Estimates from a network trained on simulations for possibly hypothetical materials (not calculations).

Ra2Nb5Ni3O11N (Amm2) was studied in ML-r2SCAN, from the Fermi surface, where its ⟨ħω_p⟩ equals 1.3 eV.

Pnma LaInO3(001) on R-3 BaSnF6(01-12) was studied in ML-r2SCAN+rVV10 (remark: this method failed a lab check), where its work per unit area to separate the interface into two free surfaces equals 1.1 J/m².

Within ML-HSE06+SOC, the In0.25Al0.6875Ga0.0625P/MgSSe (Se fraction 0.0625) interface, strained to GaAs (001) (remark: this method failed a lab check) is found to have a valence-band offset (In0.25Al0.6875Ga0.0625P minus MgS0.9375Se0.0625) of 1.8 eV.

Within ML-r2SCAN with HSE06 band edges, the O vacancy in cubic Al2MgO4 (Fd-3m, cubic) (under the most favorable growth conditions for the defect) (remark: further charges may be stable) is found to have a defect formation energy E^f for a mid-gap Fermi level of 1.1 eV.

Within ML-r²SCAN, amorphous Sb91Y9 oxide (remark: a learned potential made the glass) is found to have a formation energy of -1.9 eV atom⁻¹.

Within ML-r²SCAN, orthorhombic F2O3WZn (Cmcm, orthorhombic) is found to have a valence-band hole effective mass of 2.7 m_e.

triclinic BiCaCuS3 (P1, triclinic) was studied in ML-r²SCAN, where its average electron effective mass equals 0.5 m_e.

Within ML-r²SCAN, MgMn8Co15Sn8 (F-43m) is found to have a predicted energy band gap of 0.0 eV.

Within ML-r2SCAN with HSE06 band edges, ZnO(0001) with a Sc3FeC4 overlayer (remark: this method failed a lab check) is found to have an n-type Schottky barrier height of -0.5 eV.

Within ML-r2SCAN+rVV10 with HSE06 band edges, the Nb(110)/berlinite-type AlPO4(10−12) interface is found to have an n-type Schottky barrier height of 2.7 eV.

Within an ML model of a dielectric-dependent hybrid+SOC, BaZr0.25Ti0.75O3/BaSnO3 on LaGaO3(001) (remark: this method failed a lab check) is found to have a valence-band offset (BaZr0.25Ti0.75O3 minus BaSnO3) of 0.6 eV.

Within ML-HSE06+SOC, Al0.4375Ga0.5625N/Mg0.25Zn0.75O on AlN(0001) (remark: this method failed a lab check) is found to have a valence-band offset (Al0.4375Ga0.5625N minus Mg0.25Zn0.75O) of -0.3 eV.

Within ML-HSE06, monoclinic Bi3Ga20P12SSb4 (P2/m, monoclinic) is found to have a predicted energy band gap of 0.0 eV.

a (20-1)-oriented triclinic O6ScV2Zr surface (P1, triclinic) was studied in ML-r2SCAN+U+rVV10, where its ionization potential (IP) equals 3.9 eV.

Within ML-r2SCAN+rVV10 with HSE06 band edges, substitutional As on the S site in orthorhombic HfS3 (Cmcm, orthorhombic) (remark: further charges may be stable) is found to have an acceptor ionization energy (0/-) of 1.2 eV.

Within ML-r2SCAN+rVV10, a (110)-oriented orthorhombic Ag2BaS4Ti surface (Pmn21, orthorhombic) is found to have a surface energy σ of 0.4 J/m².